Estimated by a model fitted to DFT

{"compound": "BeO", "space_group": "P63mc", "system": "Cr migration by the interstitial mechanism, wurtzite, charge +1", "method": "ML-estimated r²SCAN", "migration barrier [eV]": 1.74}
{"compound": "alpha-Al₂O₃", "system": "Cuᵢ-Oᵢ", "method": "ML-predicted HSE06", "complex binding energy (Fermi energy at mid-gap, positive = bound) [eV]": 0.97}
{"compound": "m-HfO₂", "system": "Cuᵢ-Mnᵢ", "method": "ML-predicted HSE06", "complex binding energy ((Cuᵢ-Mnᵢ)•• from Cuᵢ• + Mnᵢ•, positive = bound) [eV]": 0.28}
{"compound": "bixbyite In2O3", "space_group": "Ia-3", "system": "Fe on In's site next to Na on In's site", "method": "ML-predicted HSE06", "remark": "shallow levels aren't counted", "(+1/0) thermodynamic transition level above the valence band edge [eV]": 0.48}
{"compound": "ordered ferroelectric HfZrO₄", "space_group": "Pc, No. 7", "system": "interstitial Fe (Feᵢ) diffusion, q=+3", "method": "estimated HSE06", "migration barrier [eV]": 2.57}
{"compound": "4H-SiC", "system": "Mg_Si-Re_C", "method": "ML-HSE06", "complex binding energy ((Mg_Si-Re_C)• from Mg_Si′ + Re_C••, positive = bound) [eV]": 3.47}
{"compound": "cubic diamond (C)", "system": "Ba_C-Zn_C", "method": "estimated HSE06", "complex binding energy ((Ba_C-Zn_C)′ from Ba_C× + Zn_C′, positive = bound) [eV]": 5.7}
{"compound": "diamond-cubic Ge", "space_group": "Fd3̄m, No. 227", "system": "interstitial Ta (Taᵢ) diffusion, q=0", "method": "ML-estimated r²SCAN", "migration barrier [eV]": 1.77}
{"compound": "rutile GeO₂", "space_group": "P4₂/mnm, No. 136", "system": "Ca_Ge-Y_Ge", "method": "ML-HSE06", "complex binding energy ((Ca_Ge-Y_Ge)× from Ca_Ge× + Y_Ge×, positive = bound) [eV]": 1.14}
{"compound": "cuprite Cu₂O", "space_group": "Pn3̄m, No. 224", "system": "interstitial Br (Brᵢ) diffusion, q=-1", "method": "estimated r²SCAN", "migration barrier [eV]": 0.22}
{"compound": "β-Si₃N₄", "space_group": "P6₃/m, No. 176", "system": "Cd_Si-V_N", "method": "estimated HSE06", "complex binding energy ((Cd_Si-V_N)′ from Cd_Si′′ + V_N•, positive = bound) [eV]": 3.67}
{"compound": "hafnon (HfSiO₄)", "system": "Cuᵢ-Mnᵢ", "method": "ML-predicted HSE06", "complex binding energy ((Cuᵢ-Mnᵢ)•••••• from Cuᵢ•• + Mnᵢ••••, positive = bound) [eV]": -2.02}
{"compound": "ZnTe", "space_group": "F4̄3m, No. 216", "system": "Cl_Te-Li_Zn", "method": "ML-predicted HSE06", "complex binding energy (neutral defects, positive = bound) [eV]": 3.1}
{"compound": "wurtzite GaN", "space_group": "P63mc", "system": "Cl on N's site next to a vacancy of N", "method": "surrogate HSE06", "remark": "shallow levels aren't counted", "(+2/+1) thermodynamic transition level above the valence band edge [eV]": 2.24}
{"compound": "fcc Pt", "space_group": "Fm3̄m, No. 225", "system": "vacancy-mediated Zr diffusion on the Pt sublattice", "method": "estimated r²SCAN", "migration barrier [eV]": 1.5}
{"compound": "low quartz (SiO₂)", "system": "Ga_O-Ga_O", "method": "surrogate HSE06", "complex binding energy ((Ga_O-Ga_O)•• from Ga_O• + Ga_O•, positive = bound) [eV]": 2.59}